Estimates, from a fitted model

ML-estimated formation enthalpy [eV per atom]:
RbTmTiF8 -3.74
SrCu -0.06
TmRu2 -0.34
YTe13 -0.21
PrRhSe3 -1.28
NdAgF4 -3.25
H5O7 -0.28
WPt12 -0.05